Machine-learning estimates, not calculations

Task: estimate the surrogate HSE06 result for a complex of Cu at a Hf site and a N interstitial in Hf0.5Zr0.5O2 in hafnia's polar orthorhombic form, with Hf and Zr in alternate (001) planes.
Answer: binding energy associated with Cu_Hf(0) + N_i(+3) → Cu_Hf–N_i(+3) 2.45 eV

Task: estimate the surrogate HSE06 result for a nearest-neighbor pair of a Mn interstitial and Al in place of one Hf atom in monoclinic HfO2 [P21/c].
Answer: binding energy of the pair in charge state +2 2.07 eV

Q: What does ML-predicted r2SCAN give for interstitial La atoms [+3] in cubic BN?
A: The long-range migration barrier is 3.06 eV.

Task: estimate the ML-predicted HSE06 result for a nearest-neighbor pair of Ti replacing a Zn atom and substitutional Ag on the Zn sublattice in zinc-blende ZnSe [F-43m] (remark: shallow levels aren't counted).
Answer: transition level for +1/0 relative to the VBM 1.32 eV